Machine-learning estimates, not calculations

An Al dopant on a Hf site adjacent to Cu in an interstitial position in ferroelectric orthorhombic HfO₂ was studied in surrogate HSE06 hybrid DFT, where its binding energy (positive if they attract) (Al_Hf(0) + Cu_i(+3) → Al_Hf–Cu_i(+3)) equals 1.06 eV.